Estimates for ideal, clean interfaces

Compound	Method	Remark	W_sep [J m⁻²]
Ti(10-11)/Ag2SiO3(001) junction	ML-r2SCAN+rVV10	this method failed a lab check: work of separation	3.85
4H SiC(0001)A/OsP2(010) junction	ML-r2SCAN+rVV10	-	3.75
PtCoO2(0001)/PdCoO2(0001) junction	ML-r2SCAN+rVV10	-	5.66
Cu(001)/CaMoO4(112) (scheelite structure)	ML-r2SCAN+rVV10	this method failed a lab check: a work of adhesion's change between two substrates	0.76
P6/mmm CoSn(10-10) on Amm2 BaTiO3(100)	ML-r2SCAN+rVV10	this method failed a lab check: work of separation	1.53
ScAs(100)/Sn(100) junction	ML-r2SCAN+rVV10	-	0.88
RuAl(110)/Ti5Te4(110) junction	ML-r2SCAN+rVV10	-	1.98
Pt(111)/RbAgO(101) junction	ML-r2SCAN+rVV10	this method failed a lab check: work of separation	1.11
Mo3B2(110)/LaCuO3(11-20) junction	ML-r2SCAN+rVV10	-	5.21
Ta4N5(100)/NbAs(101) junction	ML-r2SCAN+rVV10	-	2.26
TaAs2(20-1)/Ni(111) junction	ML-r2SCAN+rVV10	-	3.22
TiRu(111)/Ba4As2O(110) junction	ML-r2SCAN+rVV10	this method failed a lab check: work of separation	1.44
cubic CdSe(110)/AlNbO4(110) junction	ML-r2SCAN+rVV10	-	0.7
RuB2(110)/Ru(0001) junction	ML-r2SCAN+rVV10	-	4.75
Cu(001)/BaO-terminated BaTiO3(001) (cubic perovskite structure)	ML-r2SCAN+rVV10	this method failed a lab check: a work of adhesion's change between two substrates	0.68
PrHg(111)/Au(111) junction	ML-r2SCAN+rVV10	-	2.55
Ni3N(11-21)/Nb21S8(110) junction	ML-r2SCAN+rVV10	-	4.47
Fm-3m Tl2PtCl6(100) on Ibam Ba2ZnAs2(010)	ML-r2SCAN+rVV10	-	0.57
Fm-3m Au(100) on Pa-3 PdAs2(100)	ML-r2SCAN+rVV10	-	2.02
P-6m2 NbN(10-10) on Cmc21 Rb2S3(010)	ML-r2SCAN+rVV10	this method failed a lab check: work of separation	0.57
YbIn(110)/SrNb2O6(010) junction	ML-r2SCAN+rVV10	this method failed a lab check: work of separation	1.41
tetragonal YSi2(001)/MgGeP2(001) junction	ML-r2SCAN+rVV10	this method failed a lab check: work of separation	1.94
Ti2C(100)/UO3(100) junction	ML-r2SCAN+rVV10	this method failed a lab check: work of separation	4.76
Fm-3m Cu(100) on Cmcm Hf3AlN(010)	ML-r2SCAN+rVV10	-	4